These calculated values have been blurred a little, so none is exact

* HfO2 [Pca21], migration of interstitial F, polar orthorhombic, charge -1: approximate r2SCAN activation energy for migration (along [1 0 0]) 0.15 eV
* α-quartz SiO2, interstitial B atoms in the -1 charge state: approximate r2SCAN (remark: The r2SCAN search in the smaller supercell gave a path whose top lies 0.4 eV above this path's highest saddle in that same cell) diffusion barrier (in all three dimensions) 2.54 eV
* monoclinic ZrO2, Al on Zr's site next to a vacancy of O: approximate HSE06 binding energy for Al_Zr(-1) + v_O(0) → Al_Zr–v_O(-1) 0.17 eV
* diamond cubic Si, nearest-neighbor pair of the Si vacancy and a Te atom occupying a Si site: approximate HSE06 binding energy of the neutral pair 3.12 eV
* α-Al2O3, Mg on Al's site next to a vacancy of Al: approximate HSE06 (remark: Mg_Al–v_Al(0) can rearrange into a lower defect; Mg_Al–v_Al can rearrange into a lower defect) 0/-1 level, VBM-referenced 1.67 eV
* wurtzite AlN [P63mc], B substituting for Al adjacent to B on the Al sublattice: approximate HSE06 transition level above valence band (+1/0) 1.08 eV
* C, 0 state of Zn in interstitial configuration, diamond-cubic: approximate HSE06 (remark: At the lowest form the closed shell isn't the lowest electronic state; In r2SCAN, at the lowest form, the triplet lies only -0.04 eV from the closed shell before it relaxes, and no path was calculated in it) migration enthalpy (along [1 0 -1]) 1.76 eV